| Formula | Symmetry | Method | RI at 589 nm |
|---|---|---|---|
| Ra3C2O7 | I4/mmm | ML-r²SCAN shifted to the HSE06 gap | 1.79 |
| GaNaGeO4 | I-4 | ML-r²SCAN shifted to the HSE06 gap | 1.64 |
| barium magnesium arsenide (Ba2MgAs2) | Ibam | ML-r²SCAN+rVV10 shifted to the HSE06 gap | 3.44 |
| Ag2HgSCl2 | Cmc21 | ML-r²SCAN+rVV10 shifted to the HSE06 gap | 2.30 |
| C2H2CdBrN3S | Pbcn | ML-r²SCAN+rVV10 shifted to the HSE06 gap | 1.94 |
| potassium lithium tin fluoride (KLiSnF6) | Fddd | ML-r²SCAN shifted to the HSE06 gap | 1.39 |
| cesium lithium cerium fluoride (CsLi2CeF6) | R3 | ML-r²SCAN+U shifted to the HSE06 gap | 1.48 |
| WVNaRb4O4F8 | P21/m | ML-r²SCAN+rVV10 shifted to the HSE06 gap | 1.64 |
| radium strontium molybdenum oxide (Ra3SrMo2O9) | P-3m1 | ML-r²SCAN+U shifted to the HSE06 gap | 2.19 |
| cesium neodymium thallium chloride (Cs4Nd2Tl3Cl13) | Cc | ML-r²SCAN+rVV10 shifted to the HSE06 gap | 1.82 |
| Cd6Li2SrCs2O10 | Cm | ML-r²SCAN shifted to the HSE06 gap | 2.18 |
| cesium lanthanum yttrium fluoride (CsLaYF7) | Cmcm | ML-r²SCAN shifted to the HSE06 gap | 1.52 |
| cesium copper bromide (Cs2CuBr3) | Pnma | ML-r²SCAN+rVV10 shifted to the HSE06 gap | 1.80 |
| silver copper fluoride (AgCuF3) | Pbam | ML-r²SCAN+U shifted to the HSE06 gap | 1.77 |
| Cu2CdZn3TiS7 | I-4 | ML-r²SCAN shifted to the HSE06 gap | 2.99 |
| strontium calcium thallium oxide (Sr3CaTlO6) | C2/c | ML-r²SCAN shifted to the HSE06 gap | 2.15 |
| willemite-type Zn2GeO4 | - | an ML model of an independent-particle absorption spectrum (r²SCAN, shifted to HSE06's gap) | 1.78 |
| bismuth tin sulfide (Bi4SnS7) | Cm | ML-r²SCAN+rVV10 shifted to the HSE06 gap | 4.58 |
| beryllium gallium sulfide (BeGa4S7) | Pbam | ML-r²SCAN shifted to the HSE06 gap | 2.39 |
| BaSrReN3 | P63/mmc | ML-r²SCAN shifted to the HSE06 gap | 2.27 |
| Ce2HS2F | P-6m2 | ML-r²SCAN shifted to the HSE06 gap | 2.35 |
| YSiPrO5 | P3121 | ML-r²SCAN shifted to the HSE06 gap | 1.85 |
| Sc3Se4O12F | P63 | ML-r²SCAN shifted to the HSE06 gap | 1.85 |
| Sn3La3Sr6Na3O8 | P21 | ML-r²SCAN+rVV10 shifted to the HSE06 gap | 2.99 |
| ZnVGe2Se6 | C2/c | ML-r²SCAN+U shifted to the HSE06 gap | 3.13 |
| EuBrCl | Pnma | ML-r²SCAN+rVV10 shifted to the HSE06 gap | 1.95 |
| H21C15NO3 | P21/c | ML-r²SCAN+rVV10 shifted to the HSE06 gap | 1.73 |
| FeSr2O3Br | P4/nmm | ML-r²SCAN+U+rVV10 shifted to the HSE06 gap | 2.03 |
| Tl5AsO4 | P-1 | ML-r²SCAN+U shifted to the HSE06 gap | 3.04 |
| calcium beryllium oxide (CaBe3O4) | P-62c | ML-r²SCAN shifted to the HSE06 gap | 1.72 |
| Li2Zn3Ag4Cl12 | Ima2 | ML-r²SCAN shifted to the HSE06 gap | 1.83 |
| C6Se10 | P-1 | ML-r²SCAN+rVV10 shifted to the HSE06 gap | 2.82 |